| compound | space group | case | method | remark | result |
|---|---|---|---|---|---|
| Cr₂Ta₂O₁₁ | P2₁/m, #11 | - | ML-r²SCAN | without LO-TO splitting | highest zone-center phonon 1108 cm-1 |
| Co₂P | P4/nmm, #129 | neutral vacancy on the P sublattice, P-rich chemical potentials | ML-r²SCAN | - | formation energy 3.21 eV |
| Fe₂Nb₃Cr₃ | R3̄m, #166 | - | ML-r²SCAN | - | predicted band gap 0.00 eV |
| YIr on Si(110) | - | - | ML-r²SCAN | - | interface energy -0.10 J/m² |
| BiInO3 | Pnma | (011) surface | ML-r²SCAN | - | ionization potential 5.45 eV |
| Mg5Pt4Au | P4/mmm | (113) surface | ML-r²SCAN | - | work function 4.10 eV |
| MgGe₁₀C₁₀ | R3m, #160 | - | ML-HSE | - | predicted band gap 2.00 eV |
| Mg₂Ni₃Sn | R3̄m, #166 | Ni vacancy migration, path: the easiest | ML-r2SCAN on a learned potential's paths | - | migration barrier 1.13 eV |
| YZr₂Ga₂ | P4/mbm, #127 | (211)-oriented surface | ML-r²SCAN | - | work function 3.68 eV |
| Hf₅Ir₉Pt₆ | P6̄2m, #189 | - | ML-r2SCAN, quasi-harmonic to first order | - | mean linear thermal expansion at 300 K by r2SCAN 7.3 10⁻⁶/K |
| SrGeSb₂ | I4̄2d, #122 | - | an ML model of an optimally tuned hybrid with spin-orbit coupling | - | predicted band gap 0.50 eV |
| Ti₄TaC₄ | I4/m, #87 | (210)-oriented surface | ML-RPBE | - | adsorption energy of H by RPBE -0.80 eV |
| Si in the Ni matrix (T = 800 K) | - | - | ML-r²SCAN | - | free energy of segregation to grain boundaries -0.39 eV |
| CdBe₃O₄ | P2₁, #4 | - | ML-r2SCAN+rVV10 | - | formation energy -2.49 eV/atom |
| C₈H₁₆Cl₂CuHg₂N₈ | P1̄, #2 | - | ML-r2SCAN+rVV10 | - | bulk modulus 15.2 GPa |
| Hf2SnC | P63/mmc | (10-10) surface | ML-r²SCAN | - | work function 3.74 eV |
| Ta₂Si/AlN(0001) stack | - | - | ML-r2SCAN with HSE06 band edges | this method failed a lab check | electron barrier 2.25 eV |
| LiCdScF₆ | P3̄1c, #163 | - | ML-r²SCAN | - | predicted band gap 6.27 eV |
| Ba₀.₅Sr₀.₅Hf₀.₅Ti₀.₅O₃/AgNbO₃, (001) orientation, at the in-plane lattice constant of SrTiO₃ | - | - | an ML model of a dielectric-dependent hybrid with spin–orbit coupling | this method failed a lab check | electron barrier from the first layer into the second -1.34 eV |
| CaPb₄O₉ | C2, #5 | neutral vacancy on the Pb sublattice, Pb-rich chemical potentials | ML-r²SCAN | - | formation energy 6.21 eV |
| PbZr0.25Ge0.75O3/Ba0.5Pb0.5TiO3 on SrTiO3(001) | - | - | an ML model of a dielectric-dependent hybrid with spin–orbit coupling | this method failed a lab check | electron barrier from the first layer into the second -0.49 eV |
| SrMn₂AsP | I4mm, #107 | (100)-oriented surface | ML-r2SCAN+rVV10 | - | ionization potential 3.96 eV |
| a-Te₀.₅₅Sb₀.₂Se₀.₂Ge₀.₀₅ | - | - | ML-r2SCAN+D3 | a learned potential made the glass | predicted gap without tail states 0.98 eV |
| BaPd₂S₄ | P2₁/m, #11 | substitutional As impurity at the S site, at the defect's most favorable μ limit | ML-r2SCAN with HSE06 band edges | further charges may be stable | formation energy with Fermi level in mid gap 1.11 eV |
| Rb₂PbO₃ | Cmc2₁, #36 | - | ML-r²SCAN | - | mean lattice thermal conductivity with one isotope of each element at 300 K by the Boltzmann equation in r2SCAN 1.19 W/(m K) |
| IrB | Cmcm, #63 | (111)-oriented surface | ML-BEEF-vdW, on RPBE's structures | - | adsorption energy of N by BEEF-vdW -0.08 eV |
| CuAg₂ | P2₁/c, #14 | - | ML-r²SCAN | - | predicted band gap 0.00 eV |
| Cd₂Cu₄Ru₆O₁₅ | Imm2, #44 | - | ML-r²SCAN | - | formation energy -0.97 eV/atom |
| P6₃/mmc Ti₂GaN(0001)/Fm3̄m LaN(100), lattice match 2 | - | - | ML-r2SCAN+rVV10 with HSE06 band edges | this method failed a lab check | electron barrier -0.48 eV |
| AlₓGa₁₋ₓAs (x = 0.8125)/In₀.₃₁₂₅Ga₀.₆₈₇₅As₀.₃₁₂₅P₀.₆₈₇₅, (001) orientation, at the in-plane lattice constant of Zn₀.₃₇₅Cd₀.₆₂₅Se | - | - | ML-HSE06 with spin–orbit coupling | this method failed a lab check | electron barrier from the first layer into the second -0.29 eV |
| amorphous Sb34Ge10Se56 | - | - | ML-r²SCAN | a learned potential made the glass | static dielectric constant 22.5 |
| 1L-PbI₂ contacted by Ni(111) | - | - | ML-r2SCAN+rVV10 | - | unrelaxed work of separation 0.59 J/m² |